{"formula": "Mg4IrAg2", "sg": "R-3m", "xc": "ML-DFT (r2SCAN)", "interband ε2 at 1.5 eV": 20.1}
{"formula": "CaLa5Te6", "sg": "I4/mcm", "xc": "ML-DFT (r2SCAN)", "interband ε2 at 1.5 eV": 2.52}
{"formula": "YCu2Zn4", "sg": "I4/mmm", "xc": "ML-DFT (r2SCAN)", "interband ε2 at 1.5 eV": 23.8}
{"formula": "Fe2AuZn7", "sg": "Cm", "xc": "ML-DFT (r2SCAN)", "interband ε2 at 1.5 eV": 29.8}
{"formula": "Ga28Cu21Ru4Pt3Au8", "sg": "P4/mmm", "xc": "ML-DFT (r2SCAN)", "interband ε2 at 1.5 eV": 28.2}
{"formula": "Ca2Zr6In5IrAu8", "sg": "Fmmm", "xc": "ML-DFT (r2SCAN)", "interband ε2 at 1.5 eV": 25.9}
{"formula": "Zr2NiP", "sg": "Cmcm", "xc": "ML-r2SCAN+rVV10", "interband ε2 at 1.5 eV": 20.5}
{"formula": "RhTe5", "sg": "Cmmm", "xc": "ML-r2SCAN+rVV10", "interband ε2 at 1.5 eV": 32.7}
{"formula": "Y2In3Ir", "sg": "P-4n2", "xc": "ML-DFT (r2SCAN)", "interband ε2 at 1.5 eV": 24.0}
{"formula": "Ti21Zn14Cu7NiIr2", "sg": "P2/m", "xc": "ML-DFT (r2SCAN)", "interband ε2 at 1.5 eV": 28.8}
{"formula": "Ac2Fe17", "sg": "R-3m", "xc": "ML-DFT (r2SCAN)", "interband ε2 at 1.5 eV": 24.9}
{"formula": "SrPt2CuGe", "sg": "P4/nmm", "xc": "ML-DFT (r2SCAN)", "interband ε2 at 1.5 eV": 20.4}
{"formula": "Sr4AlSi3", "sg": "Pmm2", "xc": "ML-DFT (r2SCAN)", "interband ε2 at 1.5 eV": 9.3}
{"formula": "La6SnSe2S3", "sg": "C2/m", "xc": "ML-DFT (r2SCAN)", "interband ε2 at 1.5 eV": 6.4}
{"formula": "Sc4Al7Si6", "sg": "Im-3m", "xc": "ML-DFT (r2SCAN)", "interband ε2 at 1.5 eV": 38.0}
{"formula": "La3Rh2AgIn3", "sg": "P-62m", "xc": "ML-DFT (r2SCAN)", "interband ε2 at 1.5 eV": 24.8}
{"formula": "Ca2MnAl", "sg": "P4/mmm", "xc": "ML-DFT (r2SCAN)", "interband ε2 at 1.5 eV": 15.4}
{"formula": "Sc3GeAl3Co2", "sg": "P-62m", "xc": "ML-DFT (r2SCAN)", "interband ε2 at 1.5 eV": 28.1}
{"formula": "SrPd2Sn", "sg": "P63/mmc", "xc": "ML-DFT (r2SCAN)", "interband ε2 at 1.5 eV": 4.62}
{"formula": "Ni2CoPt", "sg": "Cmcm", "xc": "ML-DFT (r2SCAN)", "interband ε2 at 1.5 eV": 38.4}
{"formula": "Th4Zr2Ge3N3", "sg": "P2/m", "xc": "ML-r2SCAN+rVV10", "interband ε2 at 1.5 eV": 15.9}
{"formula": "Gd3Y3Ga4Si4", "sg": "C2/m", "xc": "ML-DFT (r2SCAN)", "interband ε2 at 1.5 eV": 19.1}
{"formula": "Ca14ZnPd3PtAu3", "sg": "P1", "xc": "ML-DFT (r2SCAN)", "interband ε2 at 1.5 eV": 18.4}
{"formula": "TbNiC2", "sg": "Amm2", "xc": "ML-DFT (r2SCAN)", "interband ε2 at 1.5 eV": 10.6}
{"formula": "Ac2CuBi4", "sg": "P-4m2", "xc": "ML-r2SCAN+rVV10", "interband ε2 at 1.5 eV": 7.2}
{"formula": "Pb3Al4Ge2", "sg": "P-62m", "xc": "ML-DFT (r2SCAN)", "interband ε2 at 1.5 eV": 53.1}
{"formula": "La5PtIn2", "sg": "Pbam", "xc": "ML-DFT (r2SCAN)", "interband ε2 at 1.5 eV": 24.1}
{"formula": "Cu5ZnS4", "sg": "Immm", "xc": "ML-DFT (r2SCAN)", "interband ε2 at 1.5 eV": 1.80}
{"formula": "SrRhPd5", "sg": "P4/mmm", "xc": "ML-DFT (r2SCAN)", "interband ε2 at 1.5 eV": 25.0}
{"formula": "Ca7Ti4H16", "sg": "Pmna", "xc": "ML-DFT (r2SCAN)", "interband ε2 at 1.5 eV": 7.1}
{"formula": "CaAuIn6", "sg": "P4/mmm", "xc": "ML-DFT (r2SCAN)", "interband ε2 at 1.5 eV": 35.5}
{"formula": "AlAu12", "sg": "I4/mmm", "xc": "ML-DFT (r2SCAN)", "interband ε2 at 1.5 eV": 9.4}